Rough figures, taken from calculations and perturbed at random

Na on Ca's site next to O on F's site in α-CaF2 was studied in approximate HSE06 (remark: the host may rearrange around Na_Ca–O_F(+1)), where its charge transition level (+2/+1) below the conduction band minimum equals 8.67 eV. Within approximate HSE06, a nearest-neighbor pair of tantalum replacing a hafnium atom and magnesium replacing a hafnium atom in HfZrO4 (Pc) (an ordered alloy) is found to have a charge transition level (0/-1) below the conduction band minimum of 4.51 eV. Substitutional Mo on the In sublattice in bixbyite In2O3 was studied in approximate HSE06, where its charge transition level (+2/+1) below the conduction band minimum equals 0.06 eV. Within approximate HSE06, the Ca_La-V_O pair in rhombohedral LaAlO3 (R-3c) is found to have a transition level below conduction band (+1/0) of 1.74 eV. The nearest-neighbour configuration of substitutional P on the N site and In substituting for Ga in wurtzite GaN (P63mc) was studied in approximate HSE06, where its CBM-referenced depth of ε(+1/0) equals 2.79 eV. A nearest-neighbor pair of a vacant silicon site and selenium replacing a silicon atom in diamond cubic Si was studied in approximate HSE06 (remark: at or just beyond a band edge in HSE06), where its +2/+1 transition level relative to the CBM (downward) equals 1.16 eV.